{"compound": "C2/c LuNbO4(110) on R-3c Al2O3(0001)", "method": "ML-r2SCAN+rVV10 with HSE06 band edges", "VBO (LuNbO4 − Al2O3) [eV]": 0.15}